Formula	Functional	Remark	Conduction-band offset (second layer minus the first layer) [eV]
In$_{0.1875}$Al$_{0.0625}$Ga$_{0.75}$As/Al$_{0.625}$Ga$_{0.375}$As$_{0.75}$Sb$_{0.25}$ heterojunction, strained to GaAs (001)	ML-HSE06+SOC	this method failed a lab check	0.4